BaSnO3/KTaO3 interface grown on CaTiO3(001) by an ML model of a dielectric-dependent hybrid+SOC (remark: this method failed a lab check) -> hole barrier from the first layer into the second -0.17 eV
AgNbO3/BaxPb1−xTiO3 (x = 0.5) interface grown on KNbO3(001) by an ML model of a dielectric-dependent hybrid+SOC (remark: this method failed a lab check) -> hole barrier from the first layer into the second -0.07 eV